Properties predicted by machine learning for known or invented materials:

Calculations on orthorhombic PbBr2(100) covered by orthorhombic MgTi2O5(110) with ML-r2SCAN+rVV10 (remark: this method failed a lab check) yield an ideal work of separation of 0.42 J/m2.
Calculations on hexagonal close-packed Lu(0001) covered by B1 TbTe(100) with ML-r2SCAN+rVV10 (remark: this method failed a lab check) yield an ideal work of separation of 1.68 J/m2.